Properties predicted by machine learning for materials that may not exist (not simulated directly):

Sb-site W (WSb) in SbFeO$_{4}$ in Cmcm (growth conditions most conducive to defect formation) was studied in ML-r2SCAN with HSE06 band edges (remark: further charges may be stable), where its charge-state 0 formation energy (E$_{F}$ at the VB maximum) equals 1.29 eV. RbNaGeF$_{6}$ in P312 was studied in ML-r2SCAN shifted to the HSE06 gap, where its ideal solar conversion efficiency of a 0.5 micron thick PV cell without phonon-assisted absorption equals 0.0 %.